Estimated by a model fitted to DFT

WB (112) on a MgPd (110) substrate by ML-estimated r²SCAN+rVV10 → work of separation 2.83 J/m²
Pnma ZrGe(010) on Fd-3m LaNi2(110) by ML-estimated r²SCAN+rVV10 → work of separation 2.89 J/m²